Machine-learning estimates, not calculations

At the surrogate r2SCAN+rVV10 level, hexagonal Ru (0001) deposited on orthorhombic PtF4 (100) (remark: this method failed a lab check: work of separation) shows a work of separation of 2.13 J/m².

At the surrogate r2SCAN+rVV10 level, orthorhombic PdSi (111) deposited on hexagonal Ho (10-11) shows a work of separation of 3.59 J/m².

According to surrogate r2SCAN+rVV10, cubic ZrMo2 (110) deposited on hexagonal SrAg5 (11-21) has a work of separation of 2.61 J/m².

At the surrogate r2SCAN+rVV10 level, tetragonal Rb2HgO2 (110) deposited on orthorhombic MoO3 (100) shows a work of separation of 0.31 J/m².

At the surrogate r2SCAN+rVV10 level, the CoAl (110)/LiF (110) interface (remark: this method failed a lab check: a work of adhesion's change between two substrates) shows a work of separation of 0.65 J/m².

At the surrogate r2SCAN+rVV10 level, 3C-Ag (100) deposited on trigonal Ag2BaS2 (0001) (remark: this method failed a lab check: work of separation) shows a work of separation of 1.15 J/m².

According to surrogate r2SCAN+rVV10, B1 NdTe (100) deposited on CrB-type TaB (001) has a work of separation of 2.19 J/m².

At the surrogate r2SCAN+rVV10 level, F-43m BN(100) on Pbcm TlF(100) shows a work of separation of 0.62 J/m².